These calculated values have been blurred a little, so none is exact.

The approximate HSE06 value of the ΔE_seg (Si0.25Ge0.75 bulk → interface) for Ge on (001)-oriented Si0.25Ge0.75 with In occupying Ge or Si lattice sites at the interface (1.59×10¹⁴ per cm²) (remark: the alloy is an ordered stand-in) is -0.10 eV.
The ΔE_seg (In0.5Ga0.5As bulk → interface) for Sc replacing Ga or In at the interface of In0.5Ga0.5As grown on InP(001) (1.43×10¹⁴ per cm²), according to approximate r2SCAN, is -0.22 eV.
With approximate r2SCAN, the interfacial segregation energy (Si bulk reference) for interfacial Br_i in Si0.5Ge0.5/Si(111) (1.95×10¹⁴ per cm²) (remark: another sort of site lies lower; the alloy is an ordered stand-in) is -0.22 eV.
The predicted interfacial segregation energy (Si bulk reference) for Al replacing Ge or Si at the interface between Si0.5Ge0.5 and the Si(111) substrate (0.65×10¹⁴ per cm²) (remark: the alloy is an ordered stand-in), using approximate r2SCAN, is about -0.3 eV.
Q: What is the approximate HSE06 interfacial segregation energy (Si bulk reference) for interstitial oxygen at the interface of silicon grown on (001)-oriented Si0.75Ge0.25 (1.66×10¹⁴ per cm²) (remark: the alloy is an ordered stand-in; a nearly equal site gives another shift)? A: 0.00 eV.
When Ge on (001)-oriented Si0.25Ge0.75 with Zn occupying Ge or Si lattice sites at the interface (0.79×10¹⁴ per cm²) (remark: the alloy is an ordered stand-in) is treated with approximate r2SCAN, the ΔE_seg (Si0.25Ge0.75 bulk → interface) is about -0.18 eV.
For the N-on-P substitutional defect at the interface of In0.5Al0.5P on (001)-oriented In0.5Ga0.5P (1.55×10¹⁴ per cm²), approximate r2SCAN gives the ΔE_seg (In0.5Ga0.5P bulk → interface) as -0.64 eV.
[approximate r2SCAN] The interfacial segregation energy (Si bulk reference) for the O interstitial at the interface between Ge and the Si(110) substrate (1.59×10¹⁴ per cm²) is about -0.1 eV.
The approximate r2SCAN number for the ΔE_seg (In0.5Ga0.5P bulk → interface) of Si replacing Ga or In at the interface of In0.5Ga0.5P grown on GaAs(001) (0.78×10¹⁴ per cm²) is about 0.04 eV.
